Output of a DFT surrogate:

ML-r²SCAN run on Al2BeTe4 (I-4), (100) surface finished: ionization potential = 5.49 eV
ML-r²SCAN+rVV10 run on N4TiZr2 (Pnma), (100) surface finished: ionization potential = 5.32 eV
ML-r²SCAN run on zirconium(IV) oxide (ZrO2) (Pbca), (100) surface finished: ionization potential = 7.34 eV
ML-r²SCAN run on Mg6Nb5O20Sr2W2 (P1), (11-1) surface finished: ionization potential = 3.15 eV
ML-r²SCAN+rVV10 run on AcS2Tl (R-3m), (10-14) surface finished: ionization potential = 4.52 eV
ML-r²SCAN+U+rVV10 run on cobalt(II) metavanadate (CoV2O6) (P-1), (10-3) surface finished: ionization potential = 7.47 eV
ML-r²SCAN+rVV10 run on Br3CuSr (Pnma), (210) surface finished: ionization potential = 5.21 eV
ML-r²SCAN+rVV10 run on KTaB2O6 (Pmn21), (100) surface finished: ionization potential = 6.41 eV
ML-r²SCAN run on dicalcium diphosphate (Ca2P2O7) (P-31m), (10-10) surface finished: ionization potential = 6.26 eV
ML-r²SCAN+rVV10 run on O12Tm6W (R-3), (0001) surface (remark: 4f levels left out) finished: ionization potential = 6.29 eV
ML-r²SCAN run on trirhenium nonachloride (ReCl3) (R-3m), (10-17) surface finished: ionization potential = 6.47 eV
ML-r²SCAN run on ClHoO3Te (Pnma), (010) surface (remark: 4f levels left out) finished: ionization potential = 7.38 eV
ML-r²SCAN+rVV10 run on Tl4CaO3 (I4/mcm), (001) surface finished: ionization potential = 4.54 eV
ML-r²SCAN run on ordered Ba0.4Sr0.6O (P-3m1), (0001) surface finished: ionization potential = 2.82 eV
ML-r²SCAN+rVV10 run on Se4Tb2Zn (I-4), (100) surface (remark: 4f levels left out) finished: ionization potential = 5.98 eV
ML-r²SCAN run on chalcopyrite CdSb2Si, (110) surface finished: ionization potential = 4.90 eV